# Estimates from a network trained on simulations (not calculations)

When a (1 0 0)-oriented surface of KVO2(SO4)·H2O [P21/c] is calculated with ML-DFT (r2SCAN), the IP is 6.96 eV.